Predictions of a model fitted to DFT for known or invented materials.

With ML-r²SCAN+rVV10, we obtain for BaInBi4 (F-43m) a S-wave velocity VS of 0.96 km s⁻¹.
With ML-r²SCAN+U, we obtain for Y10Te6Se9 (C222_1, #20) a S-wave velocity VS of 2.3 km s⁻¹.
With ML-r2SCAN meta-GGA, we obtain for CeOsGe (P4/nmm, #129) a S-wave velocity VS of 2.0 km s⁻¹.
Calculations on AuTi4N2S (P-6m2, #187) with ML-r2SCAN meta-GGA yield a S-wave velocity VS of 3.6 km s⁻¹.